# A fitted model's guesses for known or invented materials

[ML-r²SCAN+rVV10] Sc2TeSe2 [R-3m]: pressure derivative of the band gap = -83 meV/GPa
[ML-r²SCAN] gallium sesquisulfide [C2/m]: pressure derivative of the band gap = 13 meV/GPa
[ML-r²SCAN+rVV10] AlSr2SiAs [P21/m]: pressure derivative of the band gap = -26 meV/GPa
[ML-r²SCAN] Ag10Y2RaBa3S3O9 [P63mc]: pressure derivative of the band gap = 19 meV/GPa
[ML-r²SCAN] BaCa2P2O8 [R-3]: pressure derivative of the band gap = 27 meV/GPa
[ML-r²SCAN] AgLaF4 [P4/mmm]: pressure derivative of the band gap = -5 meV/GPa
[ML-r²SCAN+rVV10] BeRb2S2 [Ibam]: pressure derivative of the band gap = 152 meV/GPa
[ML-r²SCAN] K2BaV4O12 [P4/nbm]: pressure derivative of the band gap = 6 meV/GPa